These calculated values have been blurred a little, so none is exact

Calculations on a calcium dopant on a hafnium site (Ca_Hf) in baddeleyite-type HfO₂ with approximate HSE06 (remark: the host may rearrange around Ca_Hf(0)) yield an ε(0/2-) − E_v of 1.64 eV.
With approximate HSE06, we obtain for S on N's site next to interstitial H in wurtzite GaN in P63mc an ε(2+/0) − E_v of 1.81 eV.
With approximate HSE06, we obtain for C on O's site next to interstitial H in HfZrO4 in Pc (an ordered alloy) an ε(5+/3+) − E_v of 1.81 eV.
Calculations on the gallium-calcium pair (Ga_Zr–Ca_Zr) in m-ZrO₂ with approximate HSE06 yield a complex binding energy (energy released on pairing) for E_F = E_v + E_g/2 of 0.09 eV.
With approximate HSE06, we obtain for the copper-nitrogen pair (Cuᵢ–N_O) in α-quartz SiO₂ in P3₂21 an ε(1+/0) − E_v of 3.08 eV.
Calculations on the fluorine-aluminum pair (F_O–Al_Ga) in Ga1 In1 O4 Zn1 in P2/m (an ordered alloy) with approximate HSE06 yield a complex binding energy (energy released on pairing) for (Al_Ga–F_O)• from Al_Ga× + F_O• of 0.16 eV.
With approximate r2SCAN, we obtain for Co migration by the interstitial mechanism in Ga2O3 in C2/m (β-phase, charge +3) (remark: r2SCAN's barrier changed by -0.31 eV from the smaller supercell to the larger, so it may not be converged in the cell's size; At the highest saddle the closed shell isn't the lowest electronic state; If the spin changes on the way, to 4 unpaired electrons, the barrier in r2SCAN in the smaller cell could be as low as 1.05 eV; In r2SCAN, in the smaller cell, this record's own spin lies at only 0.96 eV at the highest saddle of the path with 4 unpaired electrons; If the spin changes on the way, to 2 unpaired electrons, the barrier in r2SCAN could be as low as 0.83 eV; If the spin changes on the way, to 2 unpaired electrons, the barrier in HSE06 could be as low as 0.78 eV; In r2SCAN, in the smaller cell, this record's own spin lies at only 0.80 eV at the highest saddle of the path with 2 unpaired electrons) a migration energy barrier along the [0 1 0] direction of 1.8 eV.
With approximate HSE06, we obtain for the iron-indium pair (Feᵢ–In_Si) in Si a complex binding energy (energy released on pairing) for p-type limit, E_F = E_v of 0.83 eV.
With approximate HSE06, we obtain for Si on B's site next to a vacancy of B in BN in F-43m an ε(1-/2-) − E_v of 3.01 eV.
Calculations on V_C-mediated Ga_C diffusion in diamond-cubic C (doubly negative, unpaired electrons: 1) with approximate HSE06 (remark: r2SCAN's barrier changed by -0.39 eV from the smaller supercell to the larger, so it may not be converged in the cell's size) yield a migration barrier in all three dimensions of 8.66 eV.
Calculations on Al on Ti's site next to Nb on Ti's site in rutile TiO2 in P42/mnm with approximate HSE06 (remark: sensitive to the host's soft mode) yield a complex binding energy (energy released on pairing) for neutral pair from neutral constituents of 3.24 eV.
Calculations on the titanium-silicon pair (Ti_Hf–Si_Hf) in Hf1 O4 Si1 in I4₁/amd with approximate HSE06 yield a complex binding energy (energy released on pairing) for (Si_Hf–Ti_Hf)′ from Si_Hf× + Ti_Hf′ of 0.36 eV.
Calculations on Ag on Zn's site next to Ga on Zn's site in wurtzite ZnO in P63mc with approximate HSE06 yield a complex binding energy (energy released on pairing) for p-type limit, E_F = E_v of -0.03 eV.